Neural-network predictions for materials that may not exist.

We ran ML-r²SCAN on Zn₉AgMn₂ in P4/mmm, #123 and found that its Poisson coefficient is 0.295.